# Neural-network predictions for materials that may not exist

compound & symmetry & functional & effective mass (holes) [m₀] \\
\hline
BaZn$_3$Ga$_4$Sn$_2$Se$_{14}$ & Pc & ML-r2SCAN+rVV10 & 1.3 \\
LiPrBr$_4$ & P2/m & ML-r2SCAN+rVV10 & 1.7 \\
AgInMo$_2$Se$_8$ & P$\bar{1}$ & ML-r2SCAN & 1.6 \\
CuMgMn3O8 & Cm & ML-r2SCAN+U & 5 \\
LiSnN & P6$_3$mc & ML-r2SCAN+rVV10 & 0.9 \\
Tl4Ni4OBr12 & C2/m & ML-r2SCAN+U+rVV10 & 2.1 \\
C13H9F2NAg & P-1 & ML-r2SCAN+rVV10 & 6 \\
Ca$_5$Mn$_2$N$_6$ & Pm & ML-r2SCAN & 4 \\